# Surrogate-model predictions for real and hypothetical materials (not simulated directly)

ML-r2SCAN+rVV10 predicts that melt-quenched amorphous Ge-Ta-O (cation ratio Ge:Ta = 54:46) (remark: a learned potential made the glass) has a ΔE_form of -2.36 eV atom⁻¹.
ML-r2SCAN+U and HSE06 gives FeMoF6 [R-3] a low-frequency dielectric constant of 6.9.
ML-DFT (r2SCAN) gives BZn2HP2O8 [Cmce] an effective mass (holes) of 3.05 m_0.
ML-DFT (r2SCAN) gives Y3S4 [Pca2_1] an incompressibility of 77 GPa.
ML-DFT (r2SCAN) gives Li15Er4Ni3Sn6B [Pmm2] an incompressibility of 51.1 GPa.
ML-DFT (r2SCAN) gives Al2VInPt6 [P2_1/m] a formation enthalpy of -0.74 eV atom⁻¹.
ML-r2SCAN with HSE06 band edges gives Pt5Ga3 in contact with Si(001), with Te segregated at the interface (remark: this method failed a lab check) an electron injection barrier of 0.47 eV.
ML-r2SCAN+rVV10 predicts that K2Sc2ZrTe6 [C2/m] has an incompressibility of 27.9 GPa.